{"formula": "VCrGa2", "sg": "I4/mmm, tetragonal", "case": "diffusion of interstitial vanadium, path: the easiest", "xc": "ML-r2SCAN on a learned potential's paths", "migration barrier E_m [eV]": 0.65}
{"formula": "Sc3Pt2CuIn3", "sg": "P-62m, hexagonal", "case": "diffusion of interstitial In, path: the easiest", "xc": "ML-r2SCAN on a learned potential's paths", "migration barrier E_m [eV]": 0.39}
{"formula": "BaPt2S3", "sg": "P41212, tetragonal", "case": "diffusion of interstitial Pt, ion charge: 1, path: the easiest", "xc": "ML-HSE06 on a learned potential's paths", "migration barrier E_m [eV]": 0.70}
{"formula": "La2OS2", "sg": "Cmc21", "case": "La migration by the vacancy mechanism, charge: 3, path: the easiest", "xc": "ML-r2SCAN+U on a learned potential's paths", "migration barrier E_m [eV]": 1.70}
{"formula": "AcTaO4", "sg": "Pnma, orthorhombic", "case": "Ac diffusion via vacancies, ion charge: 2, path: the easiest", "xc": "ML-HSE06 on a learned potential's paths", "migration barrier E_m [eV]": 2.53}
{"formula": "MgPd5P", "sg": "P4/mmm, tetragonal", "case": "diffusion of interstitial Mg, path: the easiest", "xc": "ML-r2SCAN on a learned potential's paths", "migration barrier E_m [eV]": 1.79}
{"formula": "double perovskite Sr2EuRuO6", "case": "Sr diffusion via vacancies, ion charge: 1, path: the easiest", "xc": "ML-r2SCAN on a learned potential's paths", "migration barrier E_m [eV]": 1.88}
{"formula": "KNaSi12", "sg": "Amm2", "case": "Na migration by the interstitial mechanism, path: the easiest", "xc": "ML-r2SCAN on a learned potential's paths", "migration barrier E_m [eV]": 0.21}
{"formula": "Sr6Hf9In2O16", "sg": "P31m, trigonal", "case": "diffusion of interstitial Sr, path: the easiest", "xc": "ML-r2SCAN on a learned potential's paths", "migration barrier E_m [eV]": 1.24}
{"formula": "Sr6ScCr(GaO3)6", "sg": "R-3, rhombohedral", "case": "Sr diffusion via vacancies, ion charge: 2, path: the easiest", "xc": "ML-r2SCAN+U on a learned potential's paths", "migration barrier E_m [eV]": 1.82}
{"formula": "tricopper germanide", "sg": "P63/mmc, hexagonal", "case": "diffusion of interstitial Cu, path: the easiest", "xc": "ML-r2SCAN on a learned potential's paths", "migration barrier E_m [eV]": 0.05}
{"formula": "ScFeGe2", "sg": "P21/m, monoclinic", "case": "diffusion of interstitial Ge, path: the easiest", "xc": "ML-r2SCAN on a learned potential's paths", "migration barrier E_m [eV]": 0.30}